Estimates, from a fitted model

For each compound: ML-estimated average atomic volume [Å³ per atom]; ML-estimated elastic modulus [gigapascals]; ML-estimated total thermal conductivity [W m⁻¹ K⁻¹]; ML-estimated Debye temperature θ_D [kelvin]
VCo2I3Br: 27 27 1.05 134
KAuO3 (P21/c): 16.1 42 2.53 217
triclinic Na$_{6}$S$_{2}$Mo$_{4}$O$_{21}$ (P$\bar{1}$, #2): 13.8 52 1.86 347
LiSr$_{4}$CuO$_{4}$(NO$_{3}$)$_{2}$: 12.6 80 1.46 363
Cs$_{3}$NaV$_{4}$H$_{2}$O$_{13}$: 16.9 33 1.20 245
SrMnTiHO$_{5}$: 11.0 150 2.24 483
Ca$_{2}$HoTaO$_{6}$: 13.1 210 2.44 466
KY$_{2}$Zr$_{2}$Te$_{2}$O$_{5}$: 19.1 90 2.47 303
Li3GdGe2O7: 11.7 120 2.47 457
Br3 N1 W1: 28 21 1.31 127
Tb$_{4}$Zn$_{5}$Al$_{6}$: 19.4 130 26.0 356
Pb$_{0.04}$Sr$_{0.96}$O$_{2}$: 14.1 100 2.10 379
H$_{2}$C$_{2}$O$_{0.8}$Te$_{0.2}$: 10.7 17 2.42 266
AlC3SeICl5O: 27 10 0.95 138
Ca$_{2}$Sb$_{2}$O$_{5}$: 16.8 61 2.76 303
PbW$_{6}$S$_{8}$: 19.0 80 2.50 212